| Formula | Functional | Remark | Result |
|---|---|---|---|
| amorphous Bi–Si–O–N (34.9 at.% Bi, 8.7 at.% Si, 29.3 at.% O and 27 at.% N) | ML-DFT-r2SCAN | a learned potential made the glass | static dielectric constant 25.6 |
| Ga2AsP(100) [zincblende (110)]/Nb(111) | ML-r2SCAN+rVV10 | this method failed a lab check | work of separation 2.96 J/m² |